the ZnAl₂O₄(001)–Ir(111) interface was studied in ML-r2SCAN+rVV10, where its film–substrate separation equals 2.20 Å.